Neither calculated nor measured, every value below is a machine-learned model's estimate of what the named method would find. Some random noise has been added.

ML-estimated r2SCAN+rVV10 puts the relaxed separation work (lower of the values for leaving the impurity on the film or on the substrate) for N-terminated Ta₂N(1̄21̄1) covered first with a sheet density of 3.9e14 S atoms per cm² and then with Li(110) (remark: this method has passed no lab check, and failed one on pairs that react) at 1.79 J/m2.
Based on ML-estimated r2SCAN, the relaxed adhesion energy (work per area to split the interface, minimized over which surface keeps the impurity) for MgO(110) covered first with 0.57 ML of B and then with Pb(111) (remark: not checked against measurements) is estimated at 0.75 J/m2.
Within ML-estimated r2SCAN, the interfacial work of separation for Au(111) on baddeleyite-type ZrO₂(001) with S at 4.3 atoms per nm² between them (remark: not checked against measurements) comes to 0.16 J/m2.
Based on ML-estimated HSE06, the Eb (> 0 is attractive) for neutral pair from neutral constituents for Br on Ge's site next to interstitial B in zinc-blende SiGe (F-43m, an ordered alloy) is estimated at about 3.75 eV.
If ML-estimated r2SCAN is used for a substitutional As atom at the amorphous SiO₁.₂₂N₀.₅₂/Si(100) interface (remark: an idealized interface; a learned potential made the glass), the resulting segregation energy (negative when the best interface site is more stable than a site inside the semiconductor) is -0.3 eV.
Within the ML-estimated HSE06 approximation, the binding energy (positive if they attract) (between neutral defects) for Be substituting for Ga adjacent to an interstitial F atom in wurtzite GaN takes the value 1.2 eV.
At the ML-estimated HSE06 level, the complex binding energy for neutral defects (positive if bound) for a nearest-neighbor Be_B–Hfᵢ pair in zinc-blende BAs is 2.64 eV.
If you need the bulk-to-interface segregation energy for the O_i defect at the plane of contact between amorphous Lu₀.₈Ti₀.₂O₁.₆ and Si(100) (remark: an idealized interface; a learned potential made the glass), ML-estimated r2SCAN gives -0.53 eV.
Checked the ML-estimated HSE06 binding energy (positive if they attract) (between neutral defects) for the complex formed by a Ca substitutional and a Se substitutional in Ge (germanium) and got about 2.7 eV.
For the CuZn(110)/ZrN(001) interface after the addition of a sheet density of 8.5e14 F atoms per cm² (remark: not checked against measurements), the relaxed separation work at the ML-estimated r2SCAN level of theory is 0.37 J/m2.
Note on a sodium–manganese defect pair (Na_i–Mn_i) in A-La2O3: binding energy (positive if they attract) (between neutral defects) with ML-estimated HSE06 is about 0.8 eV.
With the ML-estimated HSE06 functional, the binding energy (positive if they attract) (between neutral defects) for the S(O)-Alᵢ associate in cubic yttria (Ia-3, cubic) works out to -0.31 eV.
Modelling the Os(0001)/MoN(0001) boundary decorated with Cl at a coverage of 3/4 ML (remark: not checked against measurements) with ML-estimated r2SCAN, one finds that the relaxed work of separation is 1.48 J/m2.
Estimated relaxed adhesion energy (work per area to split the interface, minimized over which surface keeps the impurity) for the NiAl(110)/B-terminated ZrB₂(0001) interface after the addition of 11.5 B atoms per square nanometre (remark: this method has passed no lab check, and failed one on pairs that react) (ML-estimated r2SCAN+rVV10): 3.3 J/m2.
According to ML-estimated HSE06, the pair binding energy (neutral defects, energy released on pairing) for the Cr$_\text{i}$-Ba$_\text{Ge}$ complex in zinc-blende Si$_{0.5}$Ge$_{0.5}$ (F$\bar{4}$3m, no. 216, ordered alloy structure) equals 1.87 eV.
Density functional theory with ML-estimated r2SCAN puts the relaxed work of separation for the W(110)-on-Ti₂N(111) interface carrying Ti at 1/3 monolayer coverage (remark: not checked against measurements) at 2.2 J/m2.
